Machine-learning estimates for materials that may not exist:

compound & space group & system & method & result \\
\hline
orthorhombic Hf₃Mn₃Al₄B₂O₁₈ & Pmm2 & temp. 300 K & ML-r2SCAN+U & percentage contribution of four-phonon processes to the scattering of heat-carrying phonons 4.61 \\
tetragonal Zn₂CoRh & P4/mmm & - & ML-DFT-r2SCAN & luminous transmittance T_lum for a 10 nm thin film 24.2 % \\
TiTaAlS & P3m1 & - & ML-DFT-r2SCAN & atomisation energy per atom 5.52 eV/atom \\
monoclinic Ni₆AsAl₅ & C2/c & - & ML-DFT-r2SCAN & stiffness coefficient c13 108 GPa \\
LiNi7 & Fm-3m & - & ML-DFT (LDA) & electronic DOS g(EF) 1.26 per eV per atom \\
orthorhombic Tc₂GeO₆ & P2₁2₁2₁ & - & ML-r2SCAN+rVV10 & calculated density 6.57 g cm⁻³ \\
monoclinic Ba₂Ca(OH)₆ & P2₁/c & - & ML-r2SCAN shifted to the HSE06 gap & threshold energy for direct absorption of 10 per micrometer 7.13 eV \\
orthorhombic MgGe₇PtAu₃ & Pnma & - & ML-DFT-r2SCAN & D(EF) 0.277 per eV per atom \\